Estimates, from a fitted model

Each compound, then its ML-estimated dielectric constant
BCd3O3P is 11.1
BaEu2O4 is 20.0
P0.01I0.99F3 is 5.4
Fe2H6O12S3 is 6.2
K2B3PO8 is 5.5
CrRbS2 is 9.9
F6KNiSc is 6.5
Al4NiO7 is 8.8
Hg4H4PtN4O2 is 10.7
BaGe3O9Ti is 12.3
Ca2MgWS6 (P21/c) is 15.3
CaSe3Sr2 is 9.9
Ba2Yb0.05Ce0.018Dy0.95NbO6.04 is 42.1
Ba13Ho8Zn4Ir4O37 is 18.2
I2O7 is 7.6
Li0.2Be0.05Cd0.95P2 is 12.8
K2Sb4S6.1Se0.9 is 27.0
O16PTa3Y4 is 15.2
O6PbSc2Sr is 21.4
Li0.6Rb2.4Sb is 10.7
BaGaMg3O7Y (P63mc) is 12.2
CuO7Sr2Ti2 is 25.4
GaAs0.03P0.97 is 11.2
B3Fe4GdO10 is 10.4
Ge5O14Rb2Zn3 is 7.2
CaW0.81Mo0.19O4 is 10.8
BaHf3O9Sn is 19.5
AlSe (P-6m2) is 8.4
SrHf3MoN2O7 is 21.1
IO6RbZr is 9.3
Ca2Ge2MgO7 is 12.8
Fe2O11Ti4 is 26.1